Within ML-r2SCAN, Li2TaWO4 (space group No. 51) is found to have a ΔEf of -2.3 eV per atom.